Surrogate-model predictions

Q: What does estimated r2SCAN+rVV10 give for Pnma LaAsTe(101) on Fm-3m PbSe(100)?
A: The separation work is 0.62 J m-2.

Q: What does estimated r2SCAN+rVV10 give for the AlB2-type YSi2(11-20)/tetragonal V5Si3(100) interface?
A: The separation work is 3.52 J m-2.

Q: What does estimated r2SCAN+rVV10 give for P21/c HfO2(10-1) on I-4 ZnGa2S4(100)?
A: The separation work is 0.46 J m-2.

Q: What does estimated r2SCAN+rVV10 give for the orthorhombic Ru4Si3(001)/rhombohedral BiI3(01-12) interface (remark: this method failed a lab check: work of separation)?
A: The separation work is 1.19 J m-2.

Task: estimate the estimated r2SCAN+rVV10 result for P-6m2 ZrTe(11-20) on Fm-3m InTe(111).
Answer: separation work 1.19 J m-2

Task: estimate the estimated r2SCAN+rVV10 result for the cubic Sc3InN(110)/zinc-blende AlSb(110) interface (remark: this method failed a lab check: work of separation).
Answer: separation work 2.22 J m-2

Task: estimate the estimated r2SCAN+rVV10 result for the TiSi2(010) (Cmcm)/α-Pt2Si(101) interface.
Answer: separation work 3.46 J m-2

Q: What does estimated r2SCAN+rVV10 give for the cubic Sr3SnO(110)/hexagonal Mo2GaC(0001) interface?
A: The separation work is 1.64 J m-2.